Machine-learning estimates, not calculations

Compound, Symmetry, System, Functional, Result
polar orthorhombic HfO2, -, Ti on Hf's site next to interstitial Cr, estimated HSE06, binding energy of the neutral pair 0.99 eV
4H-SiC, P63mc, N_Si-O_i complex, surrogate HSE06, binding energy with the Fermi level at mid-gap 1.4 eV